Crystal & Space group & Method & Remark & Predicted band gap [eV] \\
\hline
neodymium europium silver germanide NdEu$_2$Ag$_2$Ge$_6$ & No. 2 & ML-HSE06 hybrid DFT & 4f levels left out & 0.00 \\
O$_{12}$Sb$_5$Sc$_3$ & No. 217 & ML-G0W0 with spin-orbit coupling & - & 4.60 \\
Cl$_4$K$_2$NpO$_2$ & No. 12 & ML-HSE06 hybrid DFT & - & 3.44 \\
Ba2PBr & Pna21 & ML-HSE06 hybrid DFT & - & 1.98 \\